Surrogate-model predictions

ML-estimated HSE06 run on α-Al2O3, Na substituting for Al next to substitutional Sn on the Al sublattice (remark: shallow levels aren't counted) finished: location of ε(-1/-3) above the valence band edge = 6.63 eV
ML-estimated HSE06 run on cubic In2O3, single C atom replacing In as a nearest neighbour of Li on the In sublattice (remark: shallow levels aren't counted) finished: CBM-referenced depth of ε(+2/+1) = 2.09 eV
ML-estimated HSE06 run on wurtzite GaN [P63mc], nearest-neighbor pair of S at a N site and Cl substituting for N finished: complex binding energy for total charge +1 = 0 eV
ML-predicted HSE06 run on ZrO2, Zr-site Fe with an adjacent Zr vacancy, q = 0, monoclinic finished: migration enthalpy = 3.38 eV
ML-estimated HSE06 run on ZrSiO4 [I41/amd], Y_Zr substitutional defect and the Lu-on-Si substitution on neighbouring sites (remark: shallow levels aren't counted) finished: charge transition level (0/-1) below the conduction band minimum = 5.63 eV
ML-HSE06 run on crystalline InGaZnO4, with Ga and Zn ordered in rows, Nb on the Ga site paired with Ti on the In site finished: fixed-charge binding energy for Nb_Ga(+2) + Ti_In(+1) → Nb_Ga–Ti_In(+3) = -0.39 eV
ML-predicted HSE06 run on β-Si3N4, Ag on Si's site next to C on N's site finished: pair binding energy (Ag_Si(-1) + C_N(0) → Ag_Si–C_N(-1)) = 1.77 eV
ML-predicted r2SCAN run on MgO, interstitial Pt in charge state +2, rock-salt finished: hopping barrier for long-range diffusion = 1.03 eV
estimated HSE06 run on cuprite Cu2O, vacancy on the Cu site beside a Ti atom occupying a Cu site finished: binding energy with pair and constituents neutral = 2.33 eV
ML-estimated HSE06 run on zinc-blende GaSb [F-43m], C_Sb-Y_Ga pair finished: binding energy for all-neutral constituents = 0.46 eV
ML-HSE06 run on bulk 2H-MoS2, O on the S sublattice next to a single Zr atom replacing Mo finished: association energy for O_S(0) + Zr_Mo(-2) → O_S–Zr_Mo(-2) = 0.38 eV
ML-predicted HSE06 run on diamond cubic Si, interstitial Ni atom and Be at an interstitial site side by side finished: binding energy (positive if they attract) (Fermi level at the conduction band's bottom) = 0.41 eV
estimated r2SCAN run on polar orthorhombic HfO2, P interstitial [+3] finished: rate-limiting migration barrier = 1.41 eV
ML-estimated r2SCAN run on ZrN [Fm-3m], silver migration by the vacancy mechanism, rock-salt, on Zr's site, paired with a vacancy of Zr finished: migration energy = 3.4 eV
ML-HSE06 run on α-quartz SiO2, Ca replacing a Si atom paired with a Mg atom occupying a Si site (remark: shallow levels aren't counted) finished: energy of the -2/-4 transition below the conduction band bottom = 2.75 eV
estimated HSE06 run on wurtzite AlN, interstitial Cl next to interstitial N finished: binding energy (positive if they attract) (Cl_i(+1) + N_i(+1) → Cl_i–N_i(+2)) = 0.43 eV